Wherever a method is named below, the value is a machine-learned estimate of what it would give, not a calculation or measurement. Some random noise has been added.

In this work, the segregation energy (dopant energy at the best interface site minus that inside the semiconductor) for a single Zr interstitial at the junction of Au and Ge(001) (remark: an idealized interface) at the ML-predicted r2SCAN level is -3.4 eV.
Modelling the Mn interstitial at an interface site in the Pd2Si (Fe2P type)/SiGe(110) stack (remark: an idealized interface) with ML-predicted r2SCAN, one finds that the segregation energy (dopant energy at the best interface site minus that inside the semiconductor) is about -2.30 eV.
The ML-predicted r2SCAN prediction for the interface segregation energy of the amorphous Al2Mg2O5/Si(001) interface with substitutional Mg on the Si site (remark: an idealized interface; a learned potential made the glass) is about -1.0 eV.
The entry for the La3In (relaxed from COD 1538828)/Si(001) interface with an extra Ta atom between lattice sites (remark: an idealized interface) records the ML-predicted r2SCAN interface segregation energy (referenced to the dopant inside the semiconductor, negative if the best interface site attracts it) as about -2.0 eV.
Going by ML-predicted r2SCAN, the interfacial segregation energy (energy at the preferred interface site, taking the semiconductor interior as zero) for F at an interstitial site at the junction of Zr5Ge3 (Mn5Si3 type) and SiGe(110) (remark: an idealized interface) should be -0.9 eV.
In the case of an interface between HfGa3 and Si(110) containing an extra C atom between lattice sites (remark: an idealized interface), the segregation energy per atom (most stable interface position minus a position inside the semiconductor) from ML-predicted r2SCAN is -2.6 eV.
